Estimates from a network trained on simulations for real and hypothetical materials (not simulated directly).

We ran ML-r²SCAN on Ba5Sr5Pu5Th5Zn4 (Pc, No. 7) and found that its bare plasma frequency ωpl is 1.0 eV.
We ran ML-r2SCAN+rVV10 on Ga(010) deposited on Pd2Si(0001) (Fe2P structure) (remark: this method failed a lab check) and found that its ideal work of separation (W_sep) is 2.4 J m⁻².
When SrCdSn2O6 (R3, No. 146) is calculated with ML-r²SCAN, the ε∞ (r2SCAN) is 4.0.
When amorphous 87SiO2·13TiO2 is calculated with ML-r2SCAN+rVV10 (remark: a learned potential made the glass), the E is 63 GPa.
We ran ML-r²SCAN on aluminium fluoride(10-14) surface (R3m, No. 160) and found that its ionization energy is 10.0 eV.
We ran an ML model of the study of adsorption in HSE06 (starting from r2SCAN's structures) on O6PtAg5(132) surface (Cmmm, No. 65) and found that its E_ads(O) from HSE06 is 2.7 eV.
We ran ML-r2SCAN+rVV10 on the Nb(110)/antimonene monolayer contact and found that its Wad (unrelaxed) is 1.8 J m⁻².
We ran ML-r2SCAN+U on Li11FeW7O28(20-3) surface (Cm, No. 8) (from the bulk band edges) and found that its ionization energy is 7.5 eV.
When the Ge–CdS heterointerface on a (001) ZnS0.5Se0.5 substrate is calculated with ML-HSE06 + spin-orbit coupling (remark: this method failed a lab check), the VBO (Ge − CdS) is 1.9 eV.
We ran ML-r²SCAN on LaPt2 on β-Ga2O3(001) and found that its interfacial energy γ is -1.0 J m⁻².
When a germanium substitutional on phosphorus in Na2LiP7 (P-1, No. 2) is calculated with ML-r2SCAN with HSE06 band edges (remark: further charges may be stable), the (0/-) charge transition level above the VBM is 0.5 eV.
When a stack with a mixed oxide of tellurium (50%) and thulium (50%) between amorphous SiO2 and amorphous HfO2 is calculated with ML-r²SCAN (remark: a learned potential made the glass; this method failed a lab check; the HfO2 is largely crystalline), the threshold voltage shift is -0.46 V.
We ran ML-r²SCAN on YMoN2 (P2/c, No. 13) and found that its bulk modulus B0 is 230 GPa.
We ran an ML model of a dielectric-dependent hybrid + spin-orbit coupling on the SrGeO3–PbHfxTi1−xO3 (x = 0.5) heterointerface on a (001) SrSnO3 substrate (remark: this method failed a lab check) and found that its VBO (SrGeO3 − PbHf0.5Ti0.5O3) is -0.8 eV.
When monolayer GaS on Ru(0001) is calculated with ML-r2SCAN+rVV10 with HSE06 band edges (remark: this method failed a lab check), the Schottky barrier height for electrons is 0.8 eV.
When CsNbWN4 (R-3m, No. 166) is calculated with ML-r2SCAN+rVV10, the hole eff. mass is 1.1 m_0.